A fitted model's guesses for possibly hypothetical materials (not first-principles results).

Crystal & Space group & Method & Result \\
\hline
RbLiTiBr$_6$ (rubidium lithium titanium bromide) & P312 & ML-r²SCAN+rVV10 shifted to the HSE06 gap & Abbe number 6.8 \\
NaSr$_3$RuO$_6$ (sodium strontium ruthenium oxide) & R-3c & ML-r2SCAN & electron m* (∥ c) 8.7 m₀ \\